A fitted model's guesses for materials that may not exist.

ML-r2SCAN+rVV10 run on Br2ClGeRb in Cm finished: effective hole mass for density of states calculations = 0.237 m_e
ML-r2SCAN+U run on NiO8Sc2Zr2 in P-1 finished: effective hole mass for density of states calculations = 7.3 m_e
ML-r2SCAN+rVV10 run on Rb2AuGaCl6 in P1 finished: effective hole mass for density of states calculations = 6.7 m_e
ML-r2SCAN run on Al2O6Sr3 in Cm finished: effective hole mass for density of states calculations = 4.3 m_e
ML-r2SCAN+rVV10 run on Sr6As3IBr2 in P-3m1 finished: effective hole mass for density of states calculations = 4.1 m_e
ML-r2SCAN run on Cs2LiCrH6 in P-3m1 finished: effective hole mass for density of states calculations = 35.8 m_e
ML-r2SCAN+U run on Ba3NiRu2O9 in P-3m1 finished: effective hole mass for density of states calculations = 9.3 m_e
ML-r2SCAN+rVV10 run on FrI3Na in C2 finished: effective hole mass for density of states calculations = 5.2 m_e
ML-r2SCAN+rVV10 run on Na2PdBrCl3 in Amm2 finished: effective hole mass for density of states calculations = 4.5 m_e
ML-r2SCAN+rVV10 run on Cl3GeTl in Pc finished: effective hole mass for density of states calculations = 1.46 m_e
ML-r2SCAN run on Bi2IO4Pr in P4/mmm finished: effective hole mass for density of states calculations = 3.36 m_e
ML-r2SCAN+rVV10 run on C7H12N6 in P-1 finished: effective hole mass for density of states calculations = 7.7 m_e
ML-r2SCAN run on AsCdGaSe in P3m1 finished: effective hole mass for density of states calculations = 1.15 m_e
ML-r2SCAN run on BaO8OsP2 in C2/m finished: effective hole mass for density of states calculations = 7.5 m_e
ML-r2SCAN+rVV10 run on C16H10Al4O12Se4 in P1 finished: effective hole mass for density of states calculations = 7.8 m_e
ML-r2SCAN run on GaMgF5 in C2/c finished: effective hole mass for density of states calculations = 12.6 m_e
ML-r2SCAN run on AsBMgO5 in P21/c finished: effective hole mass for density of states calculations = 8.9 m_e
ML-r2SCAN+U+rVV10 run on Br4CaCo in I41/amd finished: effective hole mass for density of states calculations = 5.5 m_e
ML-r2SCAN run on O14STe4Y2 in P-1 finished: effective hole mass for density of states calculations = 7.4 m_e
ML-r2SCAN+rVV10 run on BaCsNiS2Se in C2/m finished: effective hole mass for density of states calculations = 3.86 m_e
ML-r2SCAN+U+rVV10 run on NaMgTiCl6 in Cc finished: effective hole mass for density of states calculations = 8.4 m_e
ML-r2SCAN run on Ba2NpHfO6 in P32 finished: effective hole mass for density of states calculations = 18.5 m_e
ML-r2SCAN run on BaZrF6 in R-3m finished: effective hole mass for density of states calculations = 4.5 m_e
ML-r2SCAN+rVV10 run on CaCdCl2H2O2 in P3m1 finished: effective hole mass for density of states calculations = 7.2 m_e
ML-r2SCAN+rVV10 run on BaRb2S8SrV2 in R3m finished: effective hole mass for density of states calculations = 2.45 m_e
ML-r2SCAN+U+rVV10 run on H4Ni3O11Si2W in P1 finished: effective hole mass for density of states calculations = 9.0 m_e
ML-r2SCAN run on NbO4Pr in P21/c finished: effective hole mass for density of states calculations = 6.6 m_e
ML-r2SCAN+rVV10 run on IrPS3Se in C2/m finished: effective hole mass for density of states calculations = 2.50 m_e
ML-r2SCAN+rVV10 run on YTl4CuSnBr12 in P21/c finished: effective hole mass for density of states calculations = 5.7 m_e
ML-r2SCAN+rVV10 run on AtFSr in P4/nmm finished: effective hole mass for density of states calculations = 3.35 m_e
ML-r2SCAN run on GdLaO8V2 in Cc finished: effective hole mass for density of states calculations = 6.5 m_e
ML-r2SCAN run on KNdO4Si in P4/nmm finished: effective hole mass for density of states calculations = 8.3 m_e